ML estimates (not simulated directly):

[ML-r²SCAN+rVV10] 1L-WSSe (Se side down) contacted by Al(110): unrelaxed W_sep = 0.48 J/m²